According to ML-r2SCAN meta-GGA, Al$_{2}$Co$_{3}$V (space group P4/mmm) has an interband contribution to ε$_{2}$ at 5 eV of 9. According to ML-r2SCAN shifted to the HSE06 gap, Cu$_{3}$ErSr$_{2}$O$_{6}$ (space group P4/mmm) has a refractive index at 589 nm (E ⊥ c) of 2.4. According to ML-r2SCAN meta-GGA, Sc5Al4In6Ni2Sn4 (space group Cmmm) has a volumetric mass density of 6.2 g/cc. At the ML-r2SCAN meta-GGA level, NbZr$_{3}$Sc$_{2}$N$_{6}$ (space group C2/m) shows an interband contribution to ε$_{2}$ at 2 eV of 3.8. At the ML-r2SCAN meta-GGA level, Co$_{7}$Ni (space group P4/mmm) shows a speed of longitudinal sound waves of 6.1 km/s. At the ML-r2SCAN meta-GGA level, Ni$_{4}$Pd$_{3}$Zr (space group Immm) (remark: probably metallic, and in good metals electrons carry most of the heat) shows a κ$_{min}$ of 1.0 W/mK. At the ML-GGA-PBEsol level, Mg2InC (space group P-3m1) shows a volumetric mass density of 4.0 g/cc. According to ML-r2SCAN meta-GGA, GaCo3Cu12Si3SnAu4 (space group C2/m) has a Young's modulus of 124 GPa.